ML-r2SCAN meta-GGA gives YScAl₂ [R-3m] an imaginary part of the interband dielectric function at 1.25 eV of 29.9.